## amorphous S-Ti-Se-La (27 at.% Ti, 22 at.% Se and 13 at.% La, balance S)
ML-r²SCAN with HSE06's shift results
remark: a learned potential made the glass; this method failed a lab check
predicted optical band gap (Tauc): 2.29 eV

## amorphous S-N-In-Ga (9 at.% N, 5 at.% In and 3 at.% Ga, balance S)
ML-r²SCAN with HSE06's shift results
remark: a learned potential made the glass; this method failed a lab check
predicted optical band gap (Tauc): 2.09 eV

## amorphous B-Si-O (cation ratio B:Si = 72:28)
ML-r²SCAN with HSE06's shift results
remark: a learned potential made the glass; this method failed a lab check
predicted optical band gap (Tauc): 8.08 eV

## amorphous As-Te-Sb (34 at.% Te and 11 at.% Sb, balance As)
ML-r²SCAN with HSE06's shift results
remark: a learned potential made the glass; this method failed a lab check
predicted optical band gap (Tauc): 0.60 eV

## amorphous Zr-Al-Ti-O (cation ratio Zr:Al:Ti = 72:18:10)
ML-r²SCAN with HSE06's shift results
remark: a learned potential made the glass; this method failed a lab check
predicted optical band gap (Tauc): 4.54 eV

## amorphous Zr-Si-La-O (cation ratio Zr:Si:La = 60:21:19)
ML-r²SCAN with HSE06's shift results
remark: a learned potential made the glass; this method failed a lab check
predicted optical band gap (Tauc): 5.36 eV

## amorphous Se-Ge-Ga (9 at.% Ge and 5 at.% Ga, balance Se)
ML-r²SCAN with HSE06's shift results
remark: a learned potential made the glass; this method failed a lab check
predicted optical band gap (Tauc): 1.51 eV

## amorphous Ti-Sc-Si-O (cation ratio Ti:Sc:Si = 46:36:18)
ML-r²SCAN with HSE06's shift results
remark: a learned potential made the glass; this method failed a lab check
predicted optical band gap (Tauc): 4.34 eV

## amorphous Ca-B-O (cation ratio Ca:B = 65:35)
ML-r²SCAN with HSE06's shift results
remark: a learned potential made the glass; this method failed a lab check
predicted optical band gap (Tauc): 5.72 eV

## amorphous Si-Ge-Ca-O (cation ratio Si:Ge:Ca = 58:32:10)
ML-r²SCAN with HSE06's shift results
remark: a learned potential made the glass; this method failed a lab check
predicted optical band gap (Tauc): 5.58 eV

## amorphous Ti-Nb-Si-O (cation ratio Ti:Nb:Si = 73:22:5)
ML-r²SCAN with HSE06's shift results
remark: a learned potential made the glass; this method failed a lab check
predicted optical band gap (Tauc): 4.07 eV

## amorphous In66Si21Zr13 oxide
ML-r²SCAN with HSE06's shift results
remark: a learned potential made the glass; this method failed a lab check
predicted optical band gap (Tauc): 3.18 eV

## amorphous Ta-Al-Ti-O (cation ratio Ta:Al:Ti = 44:38:18)
ML-r²SCAN with HSE06's shift results
remark: a learned potential made the glass; this method failed a lab check
predicted optical band gap (Tauc): 4.44 eV

## amorphous Al-Hf-Ta-O (cation ratio Al:Hf:Ta = 81:13:6)
ML-r²SCAN with HSE06's shift results
remark: a learned potential made the glass; this method failed a lab check
predicted optical band gap (Tauc): 5.42 eV

## amorphous Nb36Zr35Hf29 oxide
ML-r²SCAN with HSE06's shift results
remark: a learned potential made the glass; this method failed a lab check
predicted optical band gap (Tauc): 4.36 eV

## amorphous Ge-Sb-Te (31 at.% Sb and 30 at.% Te, balance Ge)
ML-r²SCAN with HSE06's shift results
remark: a learned potential made the glass; this method failed a lab check
predicted optical band gap (Tauc): 0.27 eV

## amorphous Al-Ti-Mg-O (cation ratio Al:Ti:Mg = 54:32:14)
ML-r²SCAN with HSE06's shift results
remark: a learned potential made the glass; this method failed a lab check
predicted optical band gap (Tauc): 4.38 eV

## amorphous Nb-Ge-Ca-O (cation ratio Nb:Ge:Ca = 58:25:17)
ML-r²SCAN with HSE06's shift results
remark: a learned potential made the glass; this method failed a lab check
predicted optical band gap (Tauc): 4.43 eV

## amorphous Ba-Ti-Zr-O (cation ratio Ba:Ti:Zr = 47:30:23)
ML-r²SCAN with HSE06's shift results
remark: a learned potential made the glass; this method failed a lab check
predicted optical band gap (Tauc): 4.82 eV

## amorphous Hf66Sr34 oxide
ML-r²SCAN with HSE06's shift results
remark: a learned potential made the glass; this method failed a lab check
predicted optical band gap (Tauc): 5.49 eV

## amorphous Ta83Fe17 oxide
ML-r²SCAN with HSE06's shift results
remark: a learned potential made the glass; this method failed a lab check
predicted optical band gap (Tauc): 4.48 eV

## amorphous Sn7In7Se83Te3
ML-r²SCAN with HSE06's shift results
remark: a learned potential made the glass; this method failed a lab check
predicted optical band gap (Tauc): 1.18 eV

## amorphous Al₂₉.₄B₇.₁Si₅.₅O₄₃N₁₅.₁
ML-r²SCAN with HSE06's shift results
remark: a learned potential made the glass; this method failed a lab check
predicted optical band gap (Tauc): 5.25 eV

## amorphous Hf-Zr-Ba-O (cation ratio Hf:Zr:Ba = 46:37:17)
ML-r²SCAN with HSE06's shift results
remark: a learned potential made the glass; this method failed a lab check
predicted optical band gap (Tauc): 5.33 eV